Estimates for ideal, clean interfaces

Compound	Functional	Remark	Work of separation [J/m²]
Fm-3m Au(110)/Pnma Co2Si(100) stack	ML-r2SCAN+rVV10	-	2.99
Imma BaAg2(112)/F-43m ScPtSb(110) stack	ML-r2SCAN+rVV10	this method failed a lab check: work of separation	1.51
Fm-3m Co2MnSi(211) on Cmcm CaAg(111)	ML-r2SCAN+rVV10	-	2.52
P63/mmc Ti3Al(0001) on P63/mmc WSe2(0001)	ML-r2SCAN+rVV10	this method failed a lab check: work of separation	1.2
P63/m PrBr3(11-20) on I4/mmm Cs2HgO2(001)	ML-r2SCAN+rVV10	-	0.16
P6_3/mmc Mg(10-11)/I4/mcm CuAl2(101) stack	ML-r2SCAN+rVV10	-	1.8
Pnnm CuSe2(101)/Pca2_1 PtGeSe(010) stack	ML-r2SCAN+rVV10	this method failed a lab check: work of separation	0.67
I4/mmm HfH2(112)/Pnma Ir2Si(001) stack	ML-r2SCAN+rVV10	-	3.46
I4/mmm ZrH2(101)/Fm-3m Ca(111) stack	ML-r2SCAN+rVV10	-	1.35
P6/mmm YSi2(11-20)/Pm-3m ScPt3(110) stack	ML-r2SCAN+rVV10	-	3.75
Pnma NiSi(001)/Pm-3m HoMg(110) stack	ML-r2SCAN+rVV10	-	3.16
P4_2/mnm MoO2(100)/I4/mcm Mo5Ge3(101) stack	ML-r2SCAN+rVV10	-	2.44
Zn(0001)/CaTiO3(100) stack	ML-r2SCAN+rVV10	this method failed a lab check: a work of adhesion's change between two substrates	0.63
Ce(001)/InTaO4(−111) stack	ML-r2SCAN+rVV10	this method failed a lab check: a work of adhesion's change between two substrates	2.87
Pm-3n V3Sb(111) on P63/mmc Ru(0001)	ML-r2SCAN+rVV10	-	5.17
Fm-3m Yb(111)/R-3m CuAlO2(11-20) stack	ML-r2SCAN+rVV10	this method failed a lab check: work of separation	1.46